These calculated values have been blurred a little, so none is exact

1. bixbyite Y2O3, aluminum atom occupying an yttrium site paired with zirconium in place of one yttrium atom: approximate HSE06 E_B (neutral) 0.4 eV
2. hexagonal GaN, nearest-neighbor pair of calcium on the gallium site and a B_Ga substitution: approximate HSE06 binding energy with pair and constituents neutral 0.88 eV